Properties predicted by machine learning for possibly hypothetical materials (not calculations).

ML-r2SCAN run on Li2Cu3Si (space group P321, No. 150) finished: shear modulus = 47.4 GPa
ML-PBEsol run on Lu4FeCo3C4 (space group P-4m2, No. 115) finished: shear modulus = 70 GPa
ML-r2SCAN run on HfZr2SiO8 (space group I-42m, No. 121) finished: shear modulus = 60 GPa
ML-r2SCAN run on LuBiO3 (space group Pnma) finished: shear modulus = 66 GPa